Estimates for ideal, clean interfaces

Crystal; Method; Remark; Ideal work of separation [J/m2]
Fd-3m PrPt2(100) on Fd-3m MgIn2S4(100); surrogate r2SCAN+rVV10; this method failed a lab check: work of separation; 2.6
PdCoO₂(011̄2) (R3̄m)/VNi₃(112) (I4/mmm) interface; surrogate r2SCAN+rVV10; -; 3.2